Surrogate-model predictions

surrogate r2SCAN+rVV10 predicts that the CuAl2(110)/ZrB2(10-11) interface has an ideal work of separation of 2.68 J m-2.